Machine-learning estimates for possibly hypothetical materials (not calculations):

## amorphous Ge21Te41Se38
ML-r2SCAN+rVV10 results
remark: a learned potential made the glass
Young's modulus: 16.7 GPa

## CsBaVO₄ [R3̄], (213̄1)-oriented surface
ML-r2SCAN+U results
ionization potential: 5.26 eV

## Ca₂Ni₇GaP₃ [I4̄m2], Ca vacancy hopping, path: the easiest
ML-r2SCAN on a learned potential's paths results
migration barrier: 0.95 eV

## Ti₂V₄Bi₆Se₁₇ [I4̄]
ML-PBEsol+U results
static dielectric constant: 40.1

## BaₓSr₁₋ₓTiO₃ (x = 0.5)–KₓNa₁₋ₓNbO₃ (x = 0.5) heterointerface on a (001) Ba₀.₅Pb₀.₅TiO₃ substrate
an ML model of a dielectric-dependent hybrid + spin-orbit coupling results
remark: this method failed a lab check
hole barrier from the first layer into the second: 0.20 eV

## MnAu9Ba2 [P42/nmc]
ML-r²SCAN results
plasma frequency: 3.78 eV

## C₆H₇ClN₂O₂ [P1̄]
ML-HSE results
predicted band gap: 3.58 eV

## FeZr metallic glass (atomic ratio Fe:Zr = 78:22)
ML-r²SCAN results
remark: a learned potential made the glass
formation energy: 0.06 eV/atom

## Na₂Li₂Ga₃Si₃S₁₁ [C2/m]
ML-r2SCAN+rVV10 results
shear modulus: 17.3 GPa

## Sm3Mn2BeCr3C6 [P-6m2]
ML-r²SCAN results
plasma frequency: 1.83 eV

## YHf3Pd4 [P4/mmm]
ML-r²SCAN results
shear modulus: 35.0 GPa

## La6N3Se4Br [Pnma]
ML-r²SCAN results
electron effective mass: 1.24 m_e

## K₀.₅Ag₀.₅Nb₀.₅Sb₀.₅O₃–CaZrO₃ heterointerface on a (001) PbSnO₃ substrate
an ML model of a dielectric-dependent hybrid + spin-orbit coupling results
remark: this method failed a lab check
hole barrier from the first layer into the second: 0.47 eV

## solid solution of germanium in tungsten at a temperature of 600 K
ML-r²SCAN results
free energy of segregation to grain boundaries: -1.51 eV

## Ti₂Al₂Ga [P4/mbm], (310)-oriented surface
ML-r²SCAN results
surface energy: 1.65 J/m2

## LiAl₂O₂N [Pnnm], Li vacancy, at the defect's most favorable μ limit
ML-r2SCAN with HSE06 band edges results
remark: further charges may be stable
formation energy with Fermi level in mid gap: 1.45 eV

## In₂AlP₃ [Imm2]
ML-r2SCAN and r2SCAN+rVV10 results
electronic permittivity: 8.7

## La2OSe2 [Pnma]
ML-r2SCAN, without spin-orbit coupling, over all directions results
electron effective mass: 0.69 m_e

## Ca₃Pm₃TlSnO₂ [R3̄m], (101̄4)-oriented surface
ML-r2SCAN+rVV10 results
surface energy: 1.19 J/m2

## AlGaAs₂(001) covered by NbPt₂
ML-r2SCAN with HSE06 band edges results
remark: this method failed a lab check
electron barrier: 0.92 eV

## a-SiO₂/a-HfO₂ heterostructure with a ternary oxide interlayer of 75 cation% Sr and 25 cation% Hg
ML-r²SCAN results
remark: a learned potential made the glass; this method failed a lab check; the HfO2 is largely crystalline
threshold shift: -1.199 V

## PrCo₂As₂ [I4/mmm]
ML-HSE results
remark: 4f levels left out
predicted band gap: 0.00 eV

## Fm-3m GeTe(110) on Pnma ScAlO3(100)
ML-r2SCAN+rVV10 with HSE06 band edges results
valence offset (film less substrate): 4.11 eV

## AgMg2InTe4 [I-42m], Ag on Mg's site
ML-HSE results
remark: further charges may be stable
transition level above valence band (0/-1): 0.35 eV